Machine-learning estimates, not calculations

At the estimated HSE06 level, the nearest-neighbour pair of one Ta atom in place of a host Si atom and substitutional O on the N site in β-Si3N4 [P63/m] shows an energy lowering upon pairing, O_N(-3) + Ta_Si(-1) → O_N–Ta_Si(-4) of 1.35 eV.
At the estimated HSE06 level, a single Si interstitial and an extra Cr atom between lattice sites side by side in silicon shows a Fermi-level-dependent binding energy at the valence band's top of 0.32 eV.
At the ML-estimated HSE06 level, Mo on Sr's site next to N on O's site in tetragonal SrTiO3 shows a binding energy (attraction positive) for Mo_Sr(+3) + N_O(-1) → Mo_Sr–N_O(+2) of 0.75 eV.
According to surrogate HSE06, an extra, interstitial O atom beside a Sc_Ga substitution in β-Ga2O3 [C2/m] has an energy gain upon Sc_Ga(0) + O_i(+1) + h⁺ → Sc_Ga–O_i(+2) of 0.61 eV.
At the ML-HSE06 level, a nearest-neighbor pair of a Ga_i interstitial and Be in place of one Ga atom in wurtzite GaN [P63mc] shows a binding energy (positive if they attract) (Be_Ga(-1) + Ga_i(+1) → Be_Ga–Ga_i(0)) of 2.3 eV.
At the ML-predicted HSE level, a Si substitutional paired with a vanadium interstitial defect in Ge shows a pairing energy for (Si_Ge–vanadiumᵢ)[+2] from Si_Ge[0] + vanadiumᵢ[+2] (> 0 is attractive) of 0.04 eV.
According to ML-predicted HSE06, the first-neighbour pair formed by Fe at a site normally held by Ga and Zn on the In sublattice in In0.5Ga0.5As, with In and Ga in alternate (001) planes (the real alloy is mostly random) has a complex binding energy with E_F at mid-gap of 0.03 eV.
At the estimated HSE06 level, one Ga atom in place of a host Mo atom in the first coordination shell of the Al_Mo substitutional defect in molybdenite (MoS2) [P63/mmc] shows a stabilization energy of the pair in Al_Mo(-2) + Ga_Mo(-2) → Al_Mo–Ga_Mo(-4) of -1.03 eV.
At the ML-predicted HSE06 level, Te at a site normally held by O in the first coordination shell of a single Zn atom replacing In in bixbyite In2O3 shows a binding energy (Fermi level at the host's own trapped hole's level) of 2.79 eV.
At the ML-estimated HSE06 level, a nearest-neighbor pair of Se replacing an O atom and P substituting for Si in α-quartz SiO2 shows a stabilization energy of the pair in P_Si(+1) + Se_O(+1) → P_Si–Se_O(+2) of -1.09 eV.
At the surrogate HSE06 level, the O vacancy directly beside P occupying one Hf site in m-HfO2 shows an energy gain upon P_Hf(-3) + v_O(0) → P_Hf–v_O(-3) of 1.57 eV.
According to surrogate HSE06, a single Nb atom replacing Al adjacent to Zr occupying one Al site in wurtzite AlN has a binding energy with pair and constituents neutral of 1.05 eV.
At the ML-estimated HSE06 level, Sr at a site normally held by La adjacent to Zn substituting for La in hexagonal La2O3 shows a binding energy of the complex formed via Sr_La(-1) + Zn_La(+1) → Sr_La–Zn_La(0) of 0.53 eV.
According to ML-estimated HSE06, Ag substituting for In as a nearest neighbour of Sb occupying one Zn site in crystalline InGaZnO4, with Ga and Zn ordered in rows has a binding energy (positive if they attract) (Ag_In(-2) + Sb_Zn(+2) → Ag_In–Sb_Zn(0)) of 1.33 eV.
According to ML-predicted HSE06, a Cu atom at an interstitial site next to interstitial Ni in zinc-blende GaSb has a binding energy (Fermi level at mid-gap) of 0.09 eV.
At the ML-estimated HSE06 level, W occupying one Hf site paired with the Lu_Hf substitutional defect at nearest-neighbour distance in HfZrO4 [Pc] (an ordered alloy) shows an association energy for Lu_Hf(-1) + W_Hf(-1) → Lu_Hf–W_Hf(-2) of -0.11 eV.